Approximate values: calculated results with some random noise added.

The approximate DFT-HSE06 data give the E$_{b}$ (neutral pair from neutral constituents, energy cost of separating the pair) for the O$_\text{C}$-S$_\text{C}$ complex in 4H-SiC as about 0.55 eV.
Method: approximate DFT-HSE06; property: E$_{b}$ (neutral pair from neutral constituents, energy cost of separating the pair); structure: the Bi$_\text{Si}$-Sb$_\text{Si}$ complex in Si; value: about 0.17 eV.
Approximate DFT-HSE06 predicts the E$_{b}$ (neutral pair from neutral constituents, energy cost of separating the pair) for the Be$_\text{Ga}$-H$_\text{i}$ complex in CuAu-I ordered InGaAs$_{2}$ (alloy in an ordered configuration) to be about 0.6 eV.
The E$_{b}$ (neutral pair from neutral constituents, energy cost of separating the pair) obtained with approximate DFT-HSE06 for the F$_\text{i}$-H$_\text{i}$ complex in baddeleyite (ZrO$_{2}$) (remark: F_i–H_i can rearrange into a lower defect; the host may rearrange around F_i(0); F_i can rearrange into a lower defect) is about 4.08 eV.
With the approximate DFT-HSE06 functional, the E$_{b}$ (neutral pair from neutral constituents, energy cost of separating the pair) for the Al$_\text{Si}$-P$_\text{Si}$ complex in β-SiC (remark: Al_Si(0) may not be converged) works out to about 2.83 eV.
Note on P on N's site next to interstitial F in wurtzite GaN (P63mc) (remark: F_i can rearrange into a lower defect): E$_{b}$ (neutral pair from neutral constituents, energy cost of separating the pair) with approximate DFT-HSE06 is 0.68 eV.
